Machine-learning estimates, not calculations

corundum (Al2O3), nearest-neighbor pair of a W_Al substitution and a Mg_Al substitution by surrogate HSE06 (remark: shallow levels aren't counted) -> transition level above valence band (+2/+1) 2.9 eV
ferroelectric orthorhombic HfO2, P at a site normally held by Hf and C substituting for O on neighbouring sites by surrogate HSE06 (remark: shallow levels aren't counted) -> (+7/+5) level measured from the valence band maximum 1.62 eV
β-Ga2O3, nearest-neighbour configuration of Zn on the Ga sublattice and F at an interstitial site by ML-predicted HSE06 (remark: shallow levels aren't counted) -> +1/0 ionization level above the VBM 0.51 eV
4H-SiC, Mg_C-Sb_C complex by ML-estimated HSE06 (remark: shallow levels aren't counted) -> E(+2/+1) − E_VBM 0.65 eV
alpha-quartz SiO2, Nb_Si-O_i pair by ML-estimated HSE06 (remark: shallow levels aren't counted) -> transition level above valence band (+2/+1) 0.02 eV
HfZrO4 (Pc), Mn substituting for Zr immediately neighbouring a single Al atom replacing Hf, an ordered alloy by ML-HSE06 (remark: shallow levels aren't counted) -> ε(-1/-2) − E_V 2.15 eV